Surrogate-model predictions

Sb(0001)–BaO(110) interface | surrogate r2SCAN+rVV10 (remark: this method failed a lab check: a work of adhesion's change between two substrates) | ideal work of separation (W_sep): 0.7 J m⁻²
film of Sr(10-10) on MnIr(110) | surrogate r2SCAN+rVV10 | separation work: 2.4 J m⁻²
film of Ti2AlC(0001) on HoTl(110) | surrogate r2SCAN+rVV10 | separation work: 3.03 J m⁻²
Pm-3m TiRe(100) on P-43m Cu3NbS4(100) | surrogate r2SCAN+rVV10 (remark: this method failed a lab check: work of separation) | separation work: 2.22 J m⁻²